Estimated by a model fitted to DFT

Calculations on the Ni–F complex ($\mathrm{Ni_{i}}$–$\mathrm{F_{i}}$) in baddeleyite-type hafnium oxide with ML-DFT-HSE06 yield a binding energy (positive if they attract) (F_i(-1) + Ni_i(+2) → F_i–Ni_i(+1)) of 0.86 eV.